Surrogate-model predictions for known or invented materials (not simulated directly):

With ML-HSE, we obtain for an As vacancy defect in orthorhombic MgBa<sub>2</sub>As<sub>2</sub> (space group Cmcm) (remark: further charges may be stable) a trap level E<sub>t</sub> − E<sub>v</sub> (0/+1) of 1.38 eV.
Calculations on a Sn vacancy defect in orthorhombic SnSr<sub>2</sub> (space group Pnma) with ML-DD-RSH-CAM (remark: further charges may be stable) yield a trap level E<sub>t</sub> − E<sub>v</sub> (0/+1) of 0.52 eV.
Calculations on Zr incorporated on the Y sublattice in monoclinic Mo<sub>2</sub>YSbO<sub>9</sub> (space group C2/c) with ML-HSE (remark: further charges may be stable) yield a trap level E<sub>t</sub> − E<sub>v</sub> (0/+1) of 3.18 eV.
Calculations on Te on As's site in Ba(AsF6)2 (space group P1) with ML-HSE (remark: further charges may be stable) yield a trap level E<sub>t</sub> − E<sub>v</sub> (0/+1) of 4.82 eV.
Calculations on Te on Be's site in MgBeTe2 (space group P3m1) with ML-r²SCAN with HSE06 band edges (remark: further charges may be stable) yield a trap level E<sub>t</sub> − E<sub>v</sub> (0/+1) of 0.53 eV.
Calculations on a Zn vacancy defect in orthorhombic MnZn<sub>2</sub>O<sub>4</sub> (space group Pbam) with ML-r²SCAN with HSE06 band edges (remark: further charges may be stable) yield a trap level E<sub>t</sub> − E<sub>v</sub> (0/+1) of 0.69 eV.
Calculations on an In interstitial in rhombohedral GaIn<sub>3</sub>O<sub>6</sub> (space group R-3) with ML-r²SCAN with HSE06 band edges (remark: further charges may be stable) yield a trap level E<sub>t</sub> − E<sub>v</sub> (0/+1) of 2.95 eV.
Calculations on Tm on Zn's site in ZnTm2O4 (space group Fd-3m) with ML-r²SCAN with HSE06 band edges (remark: further charges may be stable; 4f levels left out) yield a trap level E<sub>t</sub> − E<sub>v</sub> (0/+1) of 4.50 eV.
With ML-r²SCAN+rVV10 with HSE06 band edges, we obtain for Cl incorporated on the Te sublattice in orthorhombic MgTe (space group Pnma) (remark: further charges may be stable) a trap level E<sub>t</sub> − E<sub>v</sub> (0/+1) of 2.63 eV.
Calculations on a N interstitial in orthorhombic Sr<sub>7</sub>GeN<sub>6</sub> (space group Pbcn) with ML-r²SCAN with HSE06 band edges (remark: further charges may be stable) yield a trap level E<sub>t</sub> − E<sub>v</sub> (0/+1) of 1.30 eV.
Calculations on a Bi interstitial in orthorhombic Bi<sub>4</sub>V<sub>9</sub>As<sub>3</sub>O<sub>36</sub> (space group Cmcm) with ML-HSE (remark: further charges may be stable) yield a trap level E<sub>t</sub> − E<sub>v</sub> (0/+1) of 2.60 eV.
Calculations on Si incorporated on the Ga sublattice in monoclinic Ga<sub>2</sub>InSb<sub>3</sub> (space group Cc) with ML-DD-RSH-CAM (remark: further charges may be stable) yield a trap level E<sub>t</sub> − E<sub>v</sub> (0/+1) of 0.71 eV.